Estimated by a model fitted to DFT

* Cmcm YGe3(001) on C2/m Nb6C5(11-1): ML-estimated r2SCAN+rVV10 W_sep 2.72 J/m²
* orthorhombic Pt2Ge3(001) deposited on bcc Na(110): ML-estimated r2SCAN+rVV10 W_sep 1.4 J/m²
* α-V3S(100) deposited on orthorhombic RuGa2(010): ML-estimated r2SCAN+rVV10 (remark: this method failed a lab check: work of separation) W_sep 3.12 J/m²
* tetragonal AcOBr(001) deposited on tetragonal SnO2(100): ML-estimated r2SCAN+rVV10 W_sep 0.42 J/m²
* P63/mmc CuS(0001) on P3121 Se(10-10): ML-estimated r2SCAN+rVV10 (remark: this method failed a lab check: work of separation) W_sep 0.67 J/m²
* R-3m KPrO2(10-14) on Pnma GdGaO3(001): ML-estimated r2SCAN+rVV10 W_sep 1.1 J/m²
* P63/mmc Ti3AlC2(0001) on Pnma GdScO3(100): ML-estimated r2SCAN+rVV10 (remark: this method failed a lab check: work of separation) W_sep 2.73 J/m²
* cubic Laves phase NdPt2(111) deposited on tetragonal CoPt(001): ML-estimated r2SCAN+rVV10 W_sep 4.24 J/m²
* Fm-3m CoSi2(110) on Pnnm RuAs2(010): ML-estimated r2SCAN+rVV10 (remark: this method failed a lab check: work of separation) W_sep 2.6 J/m²
* tetragonal TaO2(110) deposited on tetragonal Bi2O2Se(112): ML-estimated r2SCAN+rVV10 (remark: this method failed a lab check: work of separation) W_sep 1.1 J/m²
* F-43m TaRuSb(100) on I4/mmm Sr2ZnN2(001): ML-estimated r2SCAN+rVV10 W_sep 1.33 J/m²
* TiSi2(021) (Cmcm) deposited on L21 Co2FeGa(111): ML-estimated r2SCAN+rVV10 W_sep 4.54 J/m²
* C2/m TaTe2(20-1) on Fm-3m Co(110): ML-estimated r2SCAN+rVV10 W_sep 1.56 J/m²
* Pmmn TaNi3(100) on Fm-3m Cu(110): ML-estimated r2SCAN+rVV10 W_sep 3.58 J/m²
* cubic ScPt(110) deposited on orthorhombic SiS2(100): ML-estimated r2SCAN+rVV10 (remark: this method failed a lab check: work of separation) W_sep 0.47 J/m²
* P6222 NbSi2(0001) on Fm-3m PbF2(111): ML-estimated r2SCAN+rVV10 (remark: this method failed a lab check: work of separation) W_sep 1.14 J/m²
* orthorhombic NbB(001) deposited on orthorhombic Nb3B4(101): ML-estimated r2SCAN+rVV10 W_sep 4.51 J/m²
* Bi(0001) on MgB2(10−11) (aluminium diboride structure): ML-estimated r2SCAN+rVV10 (remark: this method has passed no lab check, and failed one on pairs that react) W_sep 0.93 J/m²
* tetragonal MgF2(110) deposited on trigonal BaMg2P2(0001): ML-estimated r2SCAN+rVV10 W_sep 0.68 J/m²
* tetragonal Ti5Se4(100) deposited on fcc Cu(111): ML-estimated r2SCAN+rVV10 W_sep 1.16 J/m²
* Sb(0001) deposited on molybdenum disilicide-type WSi2(101): ML-estimated r2SCAN+rVV10 (remark: this method has passed no lab check, and failed one on pairs that react) W_sep 1.19 J/m²
* tetragonal FePt(001) deposited on cubic Ca(110): ML-estimated r2SCAN+rVV10 W_sep 2.98 J/m²
* cubic La(100) deposited on rhombohedral MgTiO3(0001): ML-estimated r2SCAN+rVV10 (remark: this method failed a lab check: work of separation) W_sep 1.81 J/m²
* cubic FeRh(111) deposited on cubic La(111): ML-estimated r2SCAN+rVV10 W_sep 3.22 J/m²